{"formula": "MgB3Pd4(010) slab", "sg": "C2/c", "xc": "ML-r2SCAN", "surface energy [J/m²]": 1.3}
{"formula": "GaTaTiC", "sg": "P-6m2", "xc": "ML-r2SCAN", "plasma frequency ω_p [eV]": 3.4}
{"formula": "Hf4Zr2AlBi2", "sg": "P4mm", "xc": "ML-r2SCAN", "B_0 [GPa]": 97}
{"formula": "SnTiCa2Si2O10", "sg": "P-1", "case": "nitrogen atom occupying an oxygen lattice site (N_O)", "xc": "ML-HSE06", "remark": "further charges may be stable", "(+/0) CTL above the VBM [eV]": 1.9}
{"formula": "monolayer GeS on RuO2(110)", "xc": "ML-r2SCAN+rVV10", "work of separation without relaxation [J/m²]": 2.1}
{"formula": "junction between β-Al0.5In0.25Ga1.25O3 and β-AlGaO3 grown on β-In0.25Ga1.75O3(010)", "xc": "an ML model of a dielectric-dependent hybrid+SOC", "remark": "this method failed a lab check", "CBO (second layer relative to the first layer) [eV]": 0.8}
{"formula": "La-doped Pt at 500 K", "xc": "ML-r2SCAN", "ΔG_seg at grain boundaries [eV]": -1.4}
{"formula": "Rb2SiPb2Se5", "sg": "C2/m", "case": "at 300 K", "xc": "ML-r2SCAN+rVV10", "k_L (no isotope scattering) [W/(m K)]": 0.4}
{"formula": "Mn9Fe2(111) slab", "sg": "P2_1/c", "xc": "ML-r2SCAN", "surface energy [J/m²]": 1.9}
{"formula": "Cd3PuRb2Cl12", "sg": "P-4", "xc": "ML-HSE06+D3", "predicted band gap [eV]": 2.6}
{"formula": "SnAl2ZnO6(10-10) slab", "sg": "P3_2", "xc": "ML-r2SCAN+D4", "ionisation energy [eV]": 6.7}
{"formula": "Au7Co3Nb5", "sg": "Imm2", "xc": "ML-r2SCAN", "formation enthalpy [eV atom⁻¹]": -0.1}
{"formula": "GaAs/amorphous Al0.7Si0.3OP0.43 interface", "xc": "ML-r2SCAN with hybrid band edges", "remark": "a learned potential made the glass; this method failed a lab check", "conduction band offset (CBO, the insulator relative to the semiconductor) [eV]": 2.3}
{"formula": "amorphous Bi51La38Si11 oxide", "xc": "ML-r2SCAN+rVV10", "remark": "a learned potential made the glass", "mass density (ρ) [g/cm3]": 7.0}
{"formula": "MgAuBa(110) slab", "sg": "Imm2", "xc": "ML-r2SCAN+rVV10", "workfunction [eV]": 2.4}
{"formula": "Al4ZnAs4Te", "sg": "R3m", "case": "arsenic-on-tellurium antisite defect (As_Te)", "xc": "ML-r2SCAN+rVV10 with HSE06 band edges", "remark": "further charges may be stable", "acceptor ionization energy (0/−) [eV]": 0.2}
{"formula": "WBaRaO5(101) slab", "sg": "Pnma", "case": "from the bulk band edges", "xc": "ML-HSE06", "ionisation energy [eV]": 5.8}
{"formula": "amorphous 78.4MgO·17Y2O3·4.7TiO2", "xc": "ML-HSE06", "remark": "a learned potential made the glass", "predicted E_g including tail states [eV]": 4.6}
{"formula": "IrMoSn5Sr", "sg": "P4/mmm", "xc": "ML-r2SCAN", "room-temperature resistivity [μΩ·cm]": 64}
{"formula": "Ag3AsO4", "sg": "Pmn21", "case": "(110) surface", "xc": "ML-r2SCAN", "surface energy [J/m²]": 0.4}
{"formula": "Ti5P2(100) slab", "sg": "C2/c", "xc": "ML-PBEsol", "workfunction [eV]": 3.7}
{"formula": "Ti3La2Ta", "sg": "Cmmm", "xc": "ML-r2SCAN", "shear elastic modulus [GPa]": 27}
{"formula": "BeMn2F8·2H2O", "sg": "C2/c", "xc": "ML-r2SCAN+U and HSE06", "high-frequency dielectric constant ε_∞": 2.2}
{"formula": "amorphous Al2O3 with a crystalline IrTi metal gate", "xc": "ML-r2SCAN", "remark": "a learned potential made the glass", "ideal work of separation with unrelaxed surfaces [J/m²]": 3.5}
{"formula": "Bi2BaO4(10-1) slab", "sg": "C2/c", "xc": "ML-r2SCAN+U", "ionisation energy [eV]": 5.0}
{"formula": "TiH12C11N4O5(001) slab", "sg": "P2_1/c", "case": "from the bulk band edges", "xc": "ML-r2SCAN+rVV10", "ionisation energy [eV]": 6.3}
{"formula": "WTa4CN4(30-1) slab", "sg": "C2", "xc": "ML-r2SCAN", "workfunction [eV]": 4.3}
{"formula": "CdYCsSe3", "sg": "Cmcm", "xc": "ML-r2SCAN", "shear elastic modulus [GPa]": 15}
{"formula": "Eu2Ge2O7", "sg": "Fd-3m", "xc": "ML-r2SCAN and HSE06", "static dielectric constant κ": 15}
{"formula": "CaCuNd3Se7(10-10) slab", "sg": "P6_3", "xc": "ML-RPBE", "H adsorption energy (RPBE) [eV]": 0.0}
{"formula": "RuNbSb(110) slab", "sg": "F-43m", "case": "from the bulk band edges", "xc": "ML-r2SCAN", "ionisation energy [eV]": 4.4}
{"formula": "InTaO4", "sg": "C2/m", "case": "(20-1) surface", "xc": "ML-r2SCAN+U", "ionisation energy [eV]": 6.8}